Machine-learning estimates, not calculations

ML-r2SCAN+rVV10 gives a film of zirconium dodecaboride (100) on silver (111) a work per unit area to separate the interface into two free surfaces of 1.93 J/m^2. ML-r2SCAN+rVV10 predicts that a film of yttrium platinum antimonide (110) on boron arsenate (100) has a work per unit area to separate the interface into two free surfaces of 1.92 J/m^2. ML-r2SCAN+rVV10 predicts that a film of SrHg (110) on HfIr3 (111) has a work per unit area to separate the interface into two free surfaces of 2.53 J/m^2. ML-r2SCAN+rVV10 predicts that a film of BaPd (010) on Ba2NF (10-14) (remark: this method failed a lab check: work of separation) has a work per unit area to separate the interface into two free surfaces of 0.45 J/m^2. ML-r2SCAN+rVV10 predicts that a film of trititanium aluminide (0001) on neodymium monosulfide (100) has a work per unit area to separate the interface into two free surfaces of 2.02 J/m^2. ML-r2SCAN+rVV10 gives a film of CuAl (001) on SrZn2P2 (0001) (remark: this method failed a lab check: work of separation) a work per unit area to separate the interface into two free surfaces of 1.63 J/m^2. ML-r2SCAN+rVV10 gives P63/mmc Ti3SiC2(0001) on I4/mmm NbGa3(112) a work per unit area to separate the interface into two free surfaces of 3.92 J/m^2. ML-r2SCAN+rVV10 gives a film of LaSb5O12 (10-14) on gadolinium titanate (110) a work per unit area to separate the interface into two free surfaces of 1.06 J/m^2. ML-r2SCAN+rVV10 predicts that a film of LaZn5 (11-21) on magnesium metavanadate (001) (remark: this method failed a lab check: work of separation) has a work per unit area to separate the interface into two free surfaces of 1.31 J/m^2. ML-r2SCAN+rVV10 predicts that a film of discandium carbide (0001) on Ta3B2 (110) has a work per unit area to separate the interface into two free surfaces of 3.75 J/m^2. ML-r2SCAN+rVV10 gives Im-3m Fe(111) on Cmce Ga(001) a work per unit area to separate the interface into two free surfaces of 3.35 J/m^2. ML-r2SCAN+rVV10 predicts that titanium monosilicide (110) (FeB type) with a vanadium (110) overlayer (remark: this method has passed no lab check, and failed one on pairs that react) has a reversible work per unit area to separate the interface into two free surfaces of 4.12 J/m^2. ML-r2SCAN+rVV10 predicts that a film of scandium trialuminide (100) on sodium chloride (100) (remark: this method failed a lab check: work of separation) has a work per unit area to separate the interface into two free surfaces of 0.65 J/m^2. ML-r2SCAN+rVV10 predicts that Im-3m Nb(111) on P6/mmm FeSn(10-10) has a work per unit area to separate the interface into two free surfaces of 3.18 J/m^2. ML-r2SCAN+rVV10 gives a film of lanthanum tristannide (111) on potassium phosphide (10-10) (remark: this method failed a lab check: work of separation) a work per unit area to separate the interface into two free surfaces of 0.6 J/m^2. ML-r2SCAN+rVV10 predicts that a film of tantalum triselenide (001) on nickel monoaluminide (110) has a work per unit area to separate the interface into two free surfaces of 1.07 J/m^2.